At the ML-r2SCAN+rVV10 level, OsOBrF in Imm2, no. 44 shows a volumetric mass density of 7.65 g/cc.
At the ML-r2SCAN+rVV10 level, C$_8$H$_{11}$Cl$_3$Zr in P$\bar{1}$, no. 2 shows a volumetric mass density of 1.85 g/cc.
According to ML-r²SCAN, Nd$_2$CuIr$_6$Pt in Cm, no. 8 has a volumetric mass density of 16.1 g/cc.
At the ML-r²SCAN level, ScCuGe in P63mc shows a volumetric mass density of 6.11 g/cc.
At the ML-r2SCAN+rVV10 level, Cd2Ta3Br9 in P21/c shows a volumetric mass density of 6.22 g/cc.
According to ML-r²SCAN, TiPtRhSi in F$\bar{4}$3m, no. 216 has a volumetric mass density of 10.6 g/cc.
At the ML-r²SCAN level, YRhPd$_4$ in P$\bar{6}$m2, no. 187 shows a volumetric mass density of 9.9 g/cc.
At the ML-r²SCAN level, Y$_7$Hf$_2$InSnIr in P1, no. 1 shows a volumetric mass density of 7.14 g/cc.
At the ML-r²SCAN level, Zr2Mg2Ir in I4/mmm shows a volumetric mass density of 6.86 g/cc.
According to ML-LDA, CaZn$_3$Ga$_2$ in Cmcm, no. 63 has a volumetric mass density of 5.85 g/cc.
According to ML-r²SCAN, Dy$_4$AlV$_4$Bi$_7$O$_{24}$ in Pm, no. 6 has a volumetric mass density of 8.47 g/cc.
At the ML-r²SCAN level, Mg$_4$Al$_4$GaRu in F$\bar{4}$3m, no. 216 shows a volumetric mass density of 3.52 g/cc.
At the ML-r²SCAN level, manganoquadratite (AgMnAsS$_3$) shows a volumetric mass density of 4.41 g/cc.
According to ML-r²SCAN, Sr$_3$P$_3$Ni$_8$ in Immm, no. 71 has a volumetric mass density of 6.08 g/cc.
At the ML-r²SCAN level, K$_2$TiZnO$_4$ in P2/c, no. 13 shows a volumetric mass density of 3.33 g/cc.
According to ML-r²SCAN, B$_2$AgCu$_6$ in C2/m, no. 12 has a volumetric mass density of 8.37 g/cc.
At the ML-r²SCAN level, ZrRh in P2$_1$/m, no. 11 shows a volumetric mass density of 8.92 g/cc.
At the ML-r²SCAN level, Eu$_7$I$_2$F$_{12}$ in P$\bar{6}$, no. 174 shows a volumetric mass density of 7.07 g/cc.
At the ML-GGA-PBEsol level, Tm4HfN5 in I4/m shows a volumetric mass density of 12.0 g/cc.
At the ML-r²SCAN level, Mg2Si2AsN3 in P1 shows a volumetric mass density of 3.45 g/cc.
At the ML-r2SCANh level, HgBe2S3 in Fdd2 shows a volumetric mass density of 4.93 g/cc.
According to ML-r²SCAN, FeNiGa$_3$ in R3m, no. 160 has a volumetric mass density of 7.77 g/cc.
At the ML-r²SCAN level, La$_4$ZnSi$_3$ in Pmm2, no. 25 shows a volumetric mass density of 5.51 g/cc.
At the ML-r²SCAN level, SrLa$_3$Au$_2$ in Pmc2$_1$, no. 26 shows a volumetric mass density of 7.95 g/cc.
At the ML-r²SCAN level, SrGa4WO5F10 in P3 shows a volumetric mass density of 5.10 g/cc.
According to ML-r²SCAN, La$_2$CoSn$_2$ in I4$_1$/amd, no. 141 has a volumetric mass density of 7.02 g/cc.
According to ML-r²SCAN, W3Pt2 in Pm has a volumetric mass density of 19.5 g/cc.
According to ML-r²SCAN, Ac4Bi2O in I4/mmm has a volumetric mass density of 9.2 g/cc.
According to ML-r²SCAN, BaCu$_2$P$_2$ in P4/nmm, no. 129 has a volumetric mass density of 5.94 g/cc.
According to ML-r2SCAN+rVV10, AlCo$_{15}$Si$_5$SbP$_6$ in P4/mmm, no. 123 has a volumetric mass density of 6.98 g/cc.
According to ML-r²SCAN, Lu$_3$Bi$_2$S$_2$ in R$\bar{3}$m, no. 166 has a volumetric mass density of 9.08 g/cc.
According to ML-r²SCAN, Ba$_3$Sr$_2$CaO$_6$ in C2/m, no. 12 has a volumetric mass density of 5.41 g/cc.